Surrogate-model predictions

ML-estimated r2SCAN+rVV10 run on Pnma LaGaO3(100) on F-43m SiC(110) finished: interface separation energy = 3.6 J m-2